Surrogate-model predictions

Calculations on Cu(111) on GaN(10−10) (wurtzite structure) with ML-r²SCAN+rVV10 (remark: this method failed its lab check) yield an interface separation energy of 1.95 J m-2.

Calculations on Pd₇Se₄ (010) on top of K₂PdCl₄ (100) with ML-r²SCAN+rVV10 (remark: this method failed a lab check: work of separation) yield a work of separation per unit area of 0.56 J m-2.